A N-site vacancy ($\mathrm{V_{N}}$) in SrHf$_2$O$_2$N$_2$ [R3c, rhombohedral] was studied in ML-r2SCAN with HSE06 band edges (remark: further charges may be stable), where its E(-/0) - E$_{VBM}$ equals 3.4 eV.
A P substitutional on S ($\mathrm{P_{S}}$) in lapieite (CuNiSbS$_3$) was studied in ML-HSE06 (remark: further charges may be stable), where its E(-/0) - E$_{VBM}$ equals 0.2 eV.
A N-on-Ga antisite defect ($\mathrm{N_{Ga}}$) in Tb$_3$In$_2$Ga$_4$N$_9$ [Pm, monoclinic] was studied in ML-HSE06 (remark: further charges may be stable; 4f levels left out), where its E(-/0) - E$_{VBM}$ equals 1.8 eV.
Within ML-r2SCAN+rVV10 with HSE06 band edges, a N substitutional on Se ($\mathrm{N_{Se}}$) in magnesium selenide [Pa$\bar{3}$, cubic] (remark: further charges may be stable) is found to have an E(-/0) - E$_{VBM}$ of 0.6 eV.